Machine-learning estimates for materials that may not exist (not first-principles results)

[ML-r2SCAN with HSE06's shift] amorphous Ta23.3Ti4.7Si1.5O70.5 (remark: a learned potential made the glass; this method failed a lab check): predicted Tauc optical gap = 4.49 eV
[ML-RPBE] (110)-oriented Sc2TiMn surface in Fm-3m: RPBE-calculated hydrogen adsorption energy ΔE_H* = -0.89 eV
[ML-r2SCAN+rVV10] KIn2NpCl6 in R3 (remark: without LO-TO splitting): ω_max(Γ) = 245 cm⁻¹
[ML-r2SCAN+rVV10] bilayer Nb2TeS6 (remark: this method failed a lab check): work of separation W_sep = 0.316 J/m²
[ML-r2SCAN meta-GGA] RaFe2F8 in C2/m: hole eff. mass = 7.8 m0
[an ML model of a learned potential] amorphous As72Zn22La6 oxynitride with 16% N: specific mass = 4.23 g/cm3
[ML-r2SCAN+rVV10] Sr12Ca4Mg2Sb9F6 in C2/m: predicted E_gap = 0.00 eV
[ML-r2SCAN+rVV10 with HSE06 band edges] pyrochlore Gd2Ti2O7 (110)/rhombohedral InGaZnO4 (11-20) interface (remark: 4f levels left out): valence band step from the substrate to the film = -0.55 eV
[ML-r2SCAN meta-GGA] Ti4CrAl3 in Cmmm: plasma frequency ω_p = 2.23 eV
[ML-r2SCAN meta-GGA] a-SiO2/a-HfO2 interface with Gd–Ta oxide interlayer (cation ratio 50:50) (remark: a learned potential made the glass; this method failed a lab check; the HfO2 is largely crystalline): ΔV_T = -0.209 V
[ML-r2SCAN meta-GGA] ScTi4In3Sb4O24 in P42nm: bulk modulus B = 207 GPa
[ML-r2SCAN meta-GGA] YMo7P4 in P-62m: direction-averaged coefficient of linear thermal expansion (CLTE) at 300 K = 7.0 10⁻⁶/K
[ML-HSE06 hybrid DFT] LaB3O6 in C2: electronic contribution to the dielectric constant = 2.88
[ML-r2SCAN meta-GGA] YSPb in P63mc: plasma frequency ω_p = 3.65 eV
[ML-r2SCAN+rVV10] bilayer HfTeS (remark: this method failed a lab check): work of separation W_sep = 0.278 J/m²
[ML-r2SCAN+rVV10] AgC2N3 in Pnma, (011) surface, from the bulk band edges: ionization energy = 6.30 eV